Machine-learning estimates for possibly hypothetical materials

Calculations on a crystalline Sn3MoN4/a-HfO2 stack, with 2 interfacial O atoms per nm² with ML-r²SCAN (remark: a learned potential made the glass; this method failed a lab check) yield an effective gate work function φ_m,eff of 4.3 eV.
Calculations on amorphous Al65Si35 oxynitride with 28% N with ML-r²SCAN (remark: a learned potential made the glass) yield an estimated band gap (tail states included) of 3.4 eV.
With ML-r²SCAN, we obtain for Sr3Hf3Mg11In4Cu2 (space group C2/m) an incompressibility of 47 GPa.
With ML-r2SCAN, from the Fermi surface, we obtain for rhombohedral Y8Hf12W5N10 (space group R3) an average plasma frequency of 2.0 eV.
Calculations on monolayer MoSe2 on CoSi2(110) with ML-r2SCAN+rVV10 with HSE06 band edges (remark: this method failed a lab check) yield an n-type Schottky barrier height of 0.7 eV.
Calculations on rhombohedral AgCrSe2 (space group R-3m) with ML-r2SCAN and PBEsol+U yield a static dielectric constant κ of 20.
With ML-r2SCAN+rVV10, we obtain for monoclinic Y3Rh2Bi4 (space group C2/m) a modulus of rigidity (G) of 26 GPa.
Calculations on a neutral Te vacancy in SnTe (space group P-6m2) (Te-rich) with ML-r²SCAN yield a formation enthalpy of 2.0 eV.